Estimated by a model fitted to DFT

zinc-blende SiGe (space group F-43m), Mg on Ge's site next to vanadium (V, which isn't a vacancy) on Ge's site, an ordered alloy by ML-estimated DFT-HSE06 → binding energy (positive if they attract) (Mg_Ge(0) + vanadium_Ge(+1) → Mg_Ge–vanadium_Ge(+1)) 0.39 eV
bixbyite In2O3 (space group Ia-3), N on O's site next to P on O's site by surrogate DFT-HSE06 → binding energy (positive if they attract) (N_O(-1) + P_O(+3) → N_O–P_O(+2)) 2.93 eV
wurtzite BeO (space group P6$_{3}$mc, No. 186), Si$_{O}$–C$_{Be}$ pair by ML-estimated DFT-HSE06 (remark: shallow levels aren't counted) → transition level below conduction band (0/-2) 2.96 eV
monoclinic HfO2 (space group P21/c), Fe on Hf's site next to interstitial Cr by estimated DFT-HSE06 (remark: shallow levels aren't counted) → transition level above valence band (-2/-3) 5.52 eV
zincite (ZnO), Zn$_{i}$–Cr$_{i}$ pair by estimated DFT-HSE06 (remark: shallow levels aren't counted) → transition level above valence band (+4/+3) 0.71 eV
alpha-quartz SiO2 (space group P3221), B on Si's site next to P on O's site by ML-estimated DFT-HSE06 (remark: shallow levels aren't counted) → transition level below conduction band (0/-1) 3.02 eV
beta-Ga$_{2}$O$_{3}$, K$_{i}$–Zn$_{Ga}$ pair by ML-DFT-HSE06 → binding energy (positive if they attract) (between neutral defects) 3.93 eV
m-ZrO$_{2}$, Si$_{O}$–Se$_{O}$ pair by surrogate DFT-HSE06 → binding energy (positive if they attract) (Se_O(0) + Si_O(+2) → Se_O–Si_O(+2)) 1.24 eV
ordered Hf$_{0.5}$Zr$_{0.5}$O$_{2}$ (space group Pc, No. 7), H$_{i}$–Fe$_{i}$ pair, an ordered alloy by ML-DFT-HSE06 → binding energy (positive if they attract) (Fe_i(+2) + H_i(+1) → Fe_i–H_i(+3)) -0.18 eV
Si-I, Co$_{i}$–Pt$_{Si}$ pair by ML-predicted DFT-HSE06 (remark: shallow levels aren't counted) → transition level above valence band (+1/0) 0.48 eV
zinc blende GaP (space group F$\bar{4}$3m, No. 216), Cl$_{i}$–Fe$_{Ga}$ pair by ML-estimated DFT-HSE06 (remark: shallow levels aren't counted) → transition level above valence band (-1/-2) 1.68 eV
CaF$_{2}$ (space group Fm$\bar{3}$m, No. 225), Mn$_{i}$–Y$_{Ca}$ pair by surrogate DFT-HSE06 → binding energy (positive if they attract) (Y_Ca(-1) + Mn_i(-1) → Y_Ca–Mn_i(-2)) 0.15 eV
2H-AlN, C$_{N}$–As$_{N}$ pair by ML-DFT-HSE06 → binding energy (positive if they attract) (As_N(+1) + C_N(+1) → As_N–C_N(+2)) 1.78 eV
bixbyite Sc$_{2}$O$_{3}$ (space group Ia$\bar{3}$, No. 206), migration of the Cl$_{O}$–V$_{O}$ pair, 1+ charge state by ML-DFT-r2SCAN → migration barrier 2.98 eV
wurtzite GaN (space group P6$_{3}$mc, No. 186), Hf$_{Ga}$–Hf$_{Ga}$ pair by ML-DFT-HSE06 (remark: shallow levels aren't counted) → transition level above valence band (+2/+1) 2.99 eV
sinoite (Si$_{2}$N$_{2}$O), Li$_{i}$–Mn$_{Si}$ pair by estimated DFT-HSE06 (remark: shallow levels aren't counted) → transition level above valence band (+2/+1) 0.19 eV